Estimated by a model fitted to DFT

Within estimated r2SCAN+rVV10, R32 Ni3Se2(10-11) on P63/mmc AlTi4N3(0001) is found to have a work of separation of 3.67 J/m². Within estimated r2SCAN+rVV10, a Pm-3m TiRe(111)/Pm-3n Nb3Sn(100) stack is found to have a work of separation of 5.42 J/m². Within estimated r2SCAN+rVV10, P63/mmc ScTe(10-10) on Pm-3m NiAl(110) is found to have a work of separation of 0.98 J/m². a Pm-3m ScAl3(111)/Pnma Ni2Si(001) stack was studied in estimated r2SCAN+rVV10, where its work of separation equals 3.24 J/m². Pm-3m TiRu(111) on Pbcn BiVO4(010) was studied in estimated r2SCAN+rVV10 (remark: this method failed a lab check: work of separation), where its work of separation equals 2.49 J/m². Fm-3m ScB12(111) on Im-3m Mo(111) was studied in estimated r2SCAN+rVV10, where its work of separation equals 5.43 J/m². a P6222 NbGe2(0001)/Pnnm FeSe2(101) stack was studied in estimated r2SCAN+rVV10 (remark: this method failed a lab check: work of separation), where its work of separation equals 1.58 J/m². P-3m1 CaMg2Sb2(10-11) on P63mc GaN(10-10) was studied in estimated r2SCAN+rVV10, where its work of separation equals 1.08 J/m². Within estimated r2SCAN+rVV10, a P-31c Ti6O(0001)/Ima2 Ba2In2O5(100) stack (remark: this method failed a lab check: work of separation) is found to have a work of separation of 4.24 J/m². Within estimated r2SCAN+rVV10, V(110)/Nb2O5(100) (B-type pentoxide structure) (remark: this method failed a lab check: a work of adhesion's change between two substrates) is found to have a work of separation of 3.91 J/m². Within estimated r2SCAN+rVV10, a Fm-3m Ni(111)/F-43m YNiSb(110) stack (remark: this method failed a lab check: work of separation) is found to have a work of separation of 2.83 J/m². Within estimated r2SCAN+rVV10, a P-4m2 HgCdTe2(100) [zincblende (110)]/F-43m ScAuSn(110) stack is found to have a work of separation of 1.66 J/m². Within estimated r2SCAN+rVV10, Zr(0001)/PtSi(111) (MnP structure) (remark: this method has passed no lab check, and failed one on pairs that react) is found to have a work of separation of 4.2 J/m². a Pm-3m YZn(100)/Fm-3m ScB12(100) stack was studied in estimated r2SCAN+rVV10, where its work of separation equals 3.9 J/m². an I41/amd Mo2N(101)/P63/mmc La(0001) stack was studied in estimated r2SCAN+rVV10, where its work of separation equals 3.4 J/m². Within estimated r2SCAN+rVV10, Cmcm Nb2B3(010) on R-3m Bi(01-12) is found to have a work of separation of 2.57 J/m².